Rough figures, taken from calculations and perturbed at random.

In the approximate DFT-r2SCAN description of antimony substituted for germanium or silicon at the interface of Si0.5Ge0.5 grown on Si(110) (1.19×10¹⁴ atoms/cm²) (remark: the alloy is an ordered stand-in), the partition energy (inside Si0.5Ge0.5 less inside Si) is 0.09 eV.
Note on lead substituted for germanium or silicon at the interface of Si0.5Ge0.5 grown on Si(111) (1.95×10¹⁴ atoms/cm²) (remark: the alloy is an ordered stand-in): partition energy (inside Si0.5Ge0.5 less inside Si) with approximate DFT-HSE06 is -0.03 eV.
When interstitial Cl at the Si0.5Ge0.5/Ge(001) interface (1.55×10¹⁴ atoms/cm²) (remark: the alloy is an ordered stand-in) is treated with approximate DFT-r2SCAN, the partition energy (inside Si0.5Ge0.5 less inside Ge) is -0.2 eV.
For Be_Al or Be_Ga at the AlAs/GaAs(001) interface (1.56×10¹⁴ atoms/cm²), the approximate DFT-HSE06 partition energy (inside AlAs less inside GaAs) is about 0.39 eV.
Approximate DFT-HSE06 predicts the partition energy (inside Si0.75Ge0.25 less inside Si) for thallium substituted for germanium or silicon at the interface of Si0.75Ge0.25 grown on Si(110) (1.19×10¹⁴ atoms/cm²) (remark: the alloy is an ordered stand-in) to be -0.2 eV.
The approximate DFT-HSE06 prediction for the partition energy (inside In0.5Ga0.5As less inside InP) of C in place of As or P at the interface of In0.5Ga0.5As on InP(001) (1.43×10¹⁴ per cm²) is about -0.34 eV.
Within the approximate DFT-HSE06 approximation, the partition energy (inside Al0.25Ga0.75N less inside GaN) for Si_Al or Si_Ga at the Al0.25Ga0.75N/GaN(0001) interface (2.85×10¹⁴ atoms/cm²) takes the value about 0.0 eV.
Q: What is the approximate DFT-r2SCAN partition energy (inside Si0.75Ge0.25 less inside Si) for interstitial F at the Si0.75Ge0.25/Si(001) interface (1.69×10¹⁴ atoms/cm²) (remark: the alloy is an ordered stand-in)? A: about 0.05 eV.
Approximate DFT-r2SCAN | Be_Al or Be_Ga at the Al0.25Ga0.75N/GaN(0001) interface (2.85×10¹⁴ atoms/cm²) | partition energy (inside Al0.25Ga0.75N less inside GaN) | 0.2 eV
The approximate DFT-r2SCAN prediction for the partition energy (inside In0.25Ga0.75As less inside GaAs) of Mg_Ga or Mg_In at the In0.25Ga0.75As/GaAs(001) interface (1.56×10¹⁴ atoms/cm²) is -0.34 eV.
Approximate DFT-r2SCAN partition energy (inside AlAs less inside GaAs) for In_Al or In_Ga at the AlAs/GaAs(001) interface (1.56×10¹⁴ atoms/cm²): about -0.20 eV.
